Predictions of a model fitted to DFT for real and hypothetical materials (not calculations):

ML-r2SCAN+rVV10 shifted to the HSE06 gap run on CaZnSe2 (No. 38) finished: n (E ∥ c, λ = 589 nm) = 2.58